SrMg2P2(10-11) (P-3m1) by an ML model of the study of adsorption in HSE06+D4 (starting from r2SCAN+rVV10's structures) -> CO adsorption energy (HSE06+D4) -0.47 eV
Th2VSe(0001) (R-3m) by ML-r2SCAN -> workfunction 4.03 eV
Mg3PaTi2Al3Ru4 (P-4m2) by ML-r2SCAN -> formation enthalpy -0.49 eV atom⁻¹
ScRu–InGaP2(001) interface by ML-r2SCAN -> interfacial energy γ -0.88 J/m2
Ca2LaVN4 (Pmn2_1) by ML-r2SCAN -> CBM effective mass 1.73 m0
NaCoPdO4 (Imma) by ML-r2SCAN+U -> estimated E_g 1.47 eV
ordered LiTa0.125Nb0.875O3 (R3), Ti_Nb defect, in the growth that favours it most by ML-r2SCAN with HSE06 band edges (remark: further charges may be stable) -> energy of defect formation with the Fermi level at the gap centre -0.06 eV
Mg5Rh2Au (Pbam) by ML-r2SCAN -> electron-phonon resistivity at 300 K 13.7 micro-ohm cm
non-crystalline Ge45Te30In25 by ML-r2SCAN+rVV10 (remark: a learned potential made the glass) -> energy of formation -0.02 eV atom⁻¹
Mo9Se11(10-10) (P6_3/m) by ML-r2SCAN+rVV10 -> surface energy 0.39 J/m2
amorphous Co48Fe25P22Nb5 by ML-r2SCAN (remark: a learned potential made the glass) -> energy of formation -0.18 eV atom⁻¹
cubic Rb2O(111) on monoclinic SrAl4O7(001) by ML-r2SCAN+rVV10 with HSE06 band edges -> valence band offset of the film with respect to the substrate 3.58 eV
TlCuMnTe2 (I-42d) by ML-r2SCAN+rVV10 -> bulk modulus 38.7 GPa
amorphous Zn47Ge33W16In4 oxide by ML-r2SCAN with HSE06's shift (remark: a learned potential made the glass; this method failed a lab check) -> estimated band gap energy by the Tauc method 3.98 eV
Cu2CdGeTe2Se2 (Fmm2), N_Se defect by ML-HSE06 (remark: further charges may be stable) -> (0/-) thermodynamic transition level above the valence band edge 0.04 eV
TiAl7In7Ni17O40 (P-1) by ML-r2SCAN, quasi-harmonic to first order -> α_V/3 at room temperature (r2SCAN) 6.8 ppm/K